Output of a DFT surrogate for known or invented materials (not simulated directly)

Rb3Ca2PaTe6 [C2/m], Rb on Pa's site by ML-HSE06 (remark: further charges may be stable) -> (1-/0) acceptor level above the valence band 0.51 eV
kesterite-type copper magnesium tin selenide, substitutional Cr impurity at the Sn site by ML-r2SCAN with HSE06 band edges (remark: further charges may be stable) -> (1-/0) acceptor level above the valence band 0.82 eV
BaZnBO<sub>3</sub>F [P-6, hexagonal], substitutional N impurity at the O site by ML-DD-RSH-CAM (remark: further charges may be stable) -> (1-/0) acceptor level above the valence band 4.44 eV
AlBeCuS<sub>3</sub> [Cm, monoclinic], substitutional F impurity at the S site by ML-r2SCAN with HSE06 band edges (remark: further charges may be stable) -> (1-/0) acceptor level above the valence band 1.92 eV
ZnBi<sub>2</sub>O<sub>4</sub> [P2<sub>1</sub>/c, monoclinic], O self-interstitial by ML-r2SCAN+rVV10 with HSE06 band edges (remark: further charges may be stable) -> (1-/0) acceptor level above the valence band 1.45 eV
ZrGaO<sub>3</sub> [P-31m, trigonal], vacant O site by ML-HSE06 (remark: further charges may be stable) -> (1-/0) acceptor level above the valence band 3.51 eV
ZrHf<sub>3</sub>O<sub>8</sub> [P-1, triclinic], substitutional Ta impurity at the Hf site by ML-HSE06 (remark: further charges may be stable) -> (1-/0) acceptor level above the valence band 4.87 eV
GaAl4Sb5 [Imm2], Mg on Ga's site by ML-HSE06 (remark: further charges may be stable) -> (1-/0) acceptor level above the valence band 0.02 eV
InCdSbTe [R3m, rhombohedral], substitutional W impurity at the Sb site by ML-DD-RSH-CAM (remark: further charges may be stable) -> (1-/0) acceptor level above the valence band 0.45 eV
Al<sub>10</sub>ZnO<sub>16</sub> [R3m, rhombohedral], substitutional Cu impurity at the Zn site by ML-DD-RSH-CAM (remark: further charges may be stable) -> (1-/0) acceptor level above the valence band 5.98 eV
silicon diselenide [P2<sub>1</sub>/c, monoclinic], substitutional F impurity at the Se site by ML-HSE06 (remark: further charges may be stable) -> (1-/0) acceptor level above the valence band 2.04 eV
Au3AlO6 [P-1], N on O's site by ML-DD-RSH-CAM (remark: further charges may be stable) -> (1-/0) acceptor level above the valence band 2.86 eV